Please note that all values here are machine-learned estimates of the indicated method's results, not actual calculations or measurements. Some random noise has been added.

Note on a vanadium interstitial defect complexed with a Ru-for-Y substitution in cubic Y2O3: binding energy (positive if they attract) (between neutral defects) with estimated HSE06 is about 4.0 eV.
Note on Mo on B's site next to interstitial B in cubic BAs (F-43m): E<sub>bind</sub> for neutral pair from neutral constituents (positive = bound) with estimated HSE06 is 1.9 eV.
Note on one Sc atom in place of a host Te atom and Ba substituting for Te in adjacent positions in the single-layer MoTe2 lattice: neutral binding energy (referenced to the two isolated neutral defects, positive if pairing is favoured) with estimated HSE06 is about 0.00 eV.
Result for Ag on Si's site next to interstitial Ni in ZrSiO4 (I41/amd), estimated HSE06 level, association energy (energy cost of separating the pair) for neutral pair from neutral constituents: about 6.0 eV.
Going by estimated HSE06, the E_bind (neutral defects, positive means attraction) for a C–Ba defect pair (C_O–Ba_La) in hexagonal La2O3 should be -0.1 eV.
Property: binding energy Eb (positive if bound) for neutral pair from neutral constituents; system: Cl on N's site next to interstitial Ni in wurtzite GaN (P63mc); estimated HSE06 value: about 0.9 eV.
For one Sb atom in place of a host Se atom and a single N atom replacing Se in adjacent positions in the single-layer MoSe2 lattice, the binding energy (energy released when two neutral defects form a neutral pair) expected from estimated HSE06 is 1.05 eV.
Checked the estimated HSE06 binding energy for neutral defects (positive = bound) for the Ca-Nb pair (Ca(Ti)–Nb(i)) in rutile titanium(IV) oxide (P42/mnm, #136) and got 4.95 eV.
Note on a pair of adjacent defects in single-layer WSe2 comprising a single Al adatom and Ge on the W sublattice (remark: all defects neutral): defect-pair binding energy with estimated HSE06 is about 3.4 eV.
The estimated HSE06 value of the binding energy (positive if they attract) (between neutral defects) for a substitutional manganese impurity at the tin site paired with a fluorine interstitial in cassiterite (tin dioxide) is about 1.8 eV.
